A fitted model's guesses for materials that may not exist (not first-principles results):

| crystal | symmetry | system | method | remark | result |
|---|---|---|---|---|---|
| C₁₀H₁₄N₈O₂ | No. 52 | - | ML-DD-RSH-CAM with spin-orbit coupling | - | estimated E_gap 6.35 eV |
| In₃La gate on a-ZrO₂ | - | - | ML-DFT-r2SCAN | a learned potential made the glass; this method failed a lab check | Φ_m,eff 3.64 eV |
| SrIn₂S₄ | No. 70 | Co replacing In (CoIn), under the most favorable growth conditions for the defect | ML-r2SCAN+rVV10 with HSE06 band edges | further charges may be stable | ΔH_f (E_F = E_VBM + E_g/2) 0.75 eV |
| Bi₄O₂(SO₄)S₃ | No. 2 | - | ML-r2SCAN+rVV10 | - | effective mass of a hole (m*_h) 1.01 m0 |
| Na₂Ni(SO₄)₂ | No. 2 | - | ML-DFT-r2SCAN | - | electron effective mass m* 28 m0 |
| monolayer PdSe2 on Cu3Au(111) | - | - | ML-r2SCAN+rVV10 | - | unrelaxed work of adhesion 1.46 J/m2 |
| (0 1 0) Y₃RuO surface | No. 63 | - | ML-r2SCAN+rVV10 | - | surface energy γ 1.05 J/m2 |
| BaY2H8 | Immm | - | ML-DFT-r2SCAN | - | formation energy from the elements -0.66 eV per atom |